## monoclinic RbMnC₉Te₂ (C2/m, no. 12)
ML-r2SCAN+rVV10 results
magnetic moment per atom: 0.000 Bohr magnetons per atom